Machine-learning estimates for known or invented materials:

- I4/mmm In(001) on Fm-3m NiSi2(111), fit 2: ML-r²SCAN+rVV10 (remark: this method failed a lab check) work of separation 1.39 J/m2
- PdCoO2(01-12) deposited on MoGe2(001), fit 2: ML-r²SCAN+rVV10 (remark: this method failed a lab check) work of separation 2.61 J/m2
- MoSi2(001) deposited on rhombohedral Al2O3(01-12): ML-r²SCAN+rVV10 (remark: this method failed a lab check) work of separation 1.46 J/m2
- I41/amd YSi2(001) on R-3m BaGeF6(10-10): ML-r²SCAN+rVV10 (remark: this method failed a lab check) work of separation 0.28 J/m2